# ML estimates for known or invented materials

Cs2CI (#71) by ML-r²SCAN => crystal binding energy relative to isolated atoms 3.35 eV/atom